Surrogate-model predictions

crystal	theory	remark	work of separation [J/m2]
tetragonal Ni$_2$B (211) on a tetragonal MoO$_2$ (100) substrate	ML-estimated r²SCAN+rVV10	-	1.45
hexagonal Ru (10-11) on a rhombohedral Sb$_2$Te$_2$Se (0001) substrate	ML-estimated r²SCAN+rVV10	this method failed a lab check: work of separation	2.14